Estimated by a model fitted to DFT

Within ML-predicted r2SCAN meta-GGA, Co diffusing interstitially in 3C-silicon carbide (#216) (singly positive) is found to have a migration barrier of 2.77 eV.
Within surrogate HSE06 hybrid DFT, the Be(Hf)-Ba(Hf) associate in m-hafnia is found to have a pair binding energy (Ba(Hf)^2- + Be(Hf)^2- -> (Ba(Hf)-Be(Hf))^4-, energy cost of separating the pair) of 0.29 eV.
P diffusing interstitially in corundum aluminum oxide (#167) (triply positive) was studied in ML-predicted HSE06 hybrid DFT, where its migration barrier equals 2.57 eV.